Q: What does ML-r2SCAN+U give for FeTiSnO6 (P21/c)?
A: The electron effective mass m$_{e}$* along the c direction is 2.83 m_e.

Q: What does ML-r2SCAN+rVV10 give for CaAl$_{2}$Se$_{4}$ (P4/nbm, tetragonal)?
A: The electron effective mass m$_{e}$* along the c direction is 0.38 m_e.

Q: What does ML-r2SCAN+rVV10 give for Tl3PS3 (R3m)?
A: The electron effective mass m$_{e}$* along the c direction is 0.43 m_e.

Q: What does ML-r2SCAN give for CaSiN2 (Pna21)?
A: The electron effective mass m$_{e}$* along the c direction is 1.54 m_e.

Task: estimate the ML-r2SCAN result for PbSnF4 (P4/nmm).
Answer: electron effective mass m$_{e}$* along the c direction 1.20 m_e

Q: What does ML-r2SCAN give for Na$_{3}$LiEu$_{4}$Zr$_{4}$O$_{16}$ (P$\bar{1}$, triclinic)?
A: The electron effective mass m$_{e}$* along the c direction is 24.0 m_e.

Task: estimate the ML-r2SCAN result for Sr$_{3}$AlSb$_{3}$ (Cmce, orthorhombic).
Answer: electron effective mass m$_{e}$* along the c direction 0.53 m_e

Task: estimate the ML-r2SCAN+rVV10 result for La$_{3}$BiTe$_{6}$ (P2$_{1}$/m, monoclinic).
Answer: electron effective mass m$_{e}$* along the c direction 1.17 m_e

Q: What does ML-r2SCAN+rVV10 give for Sr$_{2}$AlS$_{3}$Br (P4/nmm, tetragonal)?
A: The electron effective mass m$_{e}$* along the c direction is 1.65 m_e.

Task: estimate the ML-r2SCAN result for LiCa$_{2}$NTe (P4/mmm, tetragonal).
Answer: electron effective mass m$_{e}$* along the c direction 0.35 m_e

Task: estimate the ML-r2SCAN result for KNaMg4Al2S8 (Cm).
Answer: electron effective mass m$_{e}$* along the c direction 0.35 m_e

Task: estimate the ML-r2SCAN result for Ba2HoTaS6 (I4/m).
Answer: electron effective mass m$_{e}$* along the c direction 0.36 m_e